BiZr₄NO₂ (P4̄m2)
functional: ML-DFT (r2SCAN)
F_vib(50 K): 46.7 meV atom⁻¹

Sr₃Ge₂O₇ (P1̄)
functional: ML-DFT (r2SCAN)
F_vib(50 K): 61.1 meV atom⁻¹